These calculated values have been blurred a little, so none is exact.

Modelling a complex of a substitutional Zr impurity at the In site and a substitutional Si impurity at the In site in bixbyite In2O3 with approximate HSE, one finds that the binding energy of the complex ((Si(In)–Zr(In)) (q = +2) formed from Si(In) (q = +1) + Zr(In) (q = +1), energy cost of separating the pair) is about -0.3 eV.
For reference, the approximate PBE0 binding energy of the complex ((Ga(Hf)–V(O)) (q = -2) formed from Ga(Hf) (q = -1) + V(O) (q = -1), energy cost of separating the pair) for a complex of an O vacancy and a substitutional Ga impurity at the Hf site in HfZrO4 (hafnium zirconium oxide) (Pc, compositionally ordered alloy) is about 1.21 eV.
At the approximate HSE level, the binding energy of the complex ((N(B)–N(B)) (q = -1) formed from N(B) (q = -1) + N(B) (q = 0), energy cost of separating the pair) for a complex of antisite N on the B sublattice and antisite N on the B sublattice in h-BN (remark: the host may rearrange around N_B–N_B(-1); the host may rearrange around N_B(-1)) is 0.26 eV.
For a system consisting of a complex of a substitutional Ti impurity at the Al site and a substitutional O impurity at the N site in 2H-AlN, the approximate r²SCAN binding energy of the complex ((O(N)–Ti(Al)) (q = 0) formed from O(N) (q = +1) + Ti(Al) (q = -1), energy cost of separating the pair) is 1.6 eV.
For the binding energy of the complex (Fermi level in the middle of the gap, energy cost of separating the pair) of Ge on Si's site next to interstitial C in 4H-SiC (P63mc), approximate HSE yields about -0.33 eV.
We consider F on O's site next to Sr on Hf's site in HfZrO4 (Pc, an ordered alloy) (remark: the host may rearrange around F_O–Sr_Hf(+2); the host may rearrange around Sr_Hf(+1)), for which the approximate PBE0 binding energy of the complex ((F(O)–Sr(Hf)) (q = +2) formed from F(O) (q = +1) + Sr(Hf) (q = +1), energy cost of separating the pair) is about 0.46 eV.
For reference, the approximate HSE binding energy of the complex (Fermi level in the middle of the gap, energy cost of separating the pair) for a complex of F in an interstitial position and a Si vacancy in zinc-blende SiGe (compositionally ordered alloy) (remark: v_Si–F_i(0) can rearrange into a lower defect; F_i can rearrange into a lower defect) is 1.25 eV.
Note that the approximate HSE binding energy of the complex ((N(O)–Ta(Hf)) (q = 0) formed from N(O) (q = -1) + Ta(Hf) (q = +1), energy cost of separating the pair) for a complex of a substitutional Ta impurity at the Hf site and a substitutional N impurity at the O site in ferroelectric orthorhombic HfO2 is about 0.6 eV.
Here the binding energy of the complex ((Mg(Si)–P(Si)) (q = 0) formed from Mg(Si) (q = -1) + P(Si) (q = +1), energy cost of separating the pair) for a complex of a substitutional P impurity at the Si site and a substitutional Mg impurity at the Si site in β-Si3N4 is given by approximate HSE as about 0.7 eV.
For a complex of an O interstitial and a substitutional Y impurity at the Al site in α-Al2O3 (R-3c) (remark: Y_Al–O_i(-2) is lower with its parts further apart), the binding energy of the complex (Fermi level at the conduction band minimum, energy cost of separating the pair) expected from approximate HSE is 0.8 eV.
Approximate HSE predicts the binding energy of the complex ((Ga(Hf)–Y(Hf)) (q = +2) formed from Ga(Hf) (q = +1) + Y(Hf) (q = +1), energy cost of separating the pair) for a complex of a substitutional Y impurity at the Hf site and a substitutional Ga impurity at the Hf site in HfZrO4 (hafnium zirconium oxide) (Pc, compositionally ordered alloy) (remark: the host may rearrange around Ga_Hf–Y_Hf(+2); the host may rearrange around Ga_Hf(+1); the host may rearrange around Y_Hf(+1)) to be about 0.8 eV.
The predicted binding energy of the complex ((In(Hf)–Si(Hf)) (q = -2) formed from In(Hf) (q = -1) + Si(Hf) (q = -1), energy cost of separating the pair) for a complex of a substitutional Si impurity at the Hf site and a substitutional In impurity at the Hf site in m-HfO2 (remark: some electrons of In_Hf–Si_Hf(-2) may be the host's own), using approximate PBE0, is 0.29 eV.
The approximate r²SCAN functional places the binding energy of the complex ((vanadium(Si)–V(C)) (q = +2) formed from vanadium(Si) (q = 0) + V(C) (q = +2), energy cost of separating the pair) for vanadium (V, which isn't a vacancy) on Si's site next to a vacancy of C in 4H-SiC (P63mc) at about 0.63 eV.
This section concerns a complex of a substitutional Si impurity at the Al site and a substitutional Li impurity at the Al site in 2H-AlN, whose binding energy of the complex ((Li(Al)–Si(Al)) (q = +1) formed from Li(Al) (q = 0) + Si(Al) (q = +1), energy cost of separating the pair) in approximate r²SCAN is 0.36 eV.
Here the binding energy of the complex ((F(N)–V(Ga)) (q = 0) formed from F(N) (q = +2) + V(Ga) (q = -2), energy cost of separating the pair) for a complex of a Ga vacancy and a substitutional F impurity at the N site in wurtzite GaN (P6_3mc) is given by approximate r²SCAN as about 3.1 eV.
Based on approximate HSE, the binding energy of the complex (Fermi level at the valence band maximum, energy cost of separating the pair) for As on Si's site next to Se on Si's site in diamond cubic Si (Fd-3m) is estimated at about -0.59 eV.
The approximate PBE0 data give the binding energy of the complex ((V(O)–V(O)) (q = +1) formed from V(O) (q = 0) + V(O) (q = +1), energy cost of separating the pair) for a complex of an O vacancy and an O vacancy in wurtzite BeO as 0.7 eV.
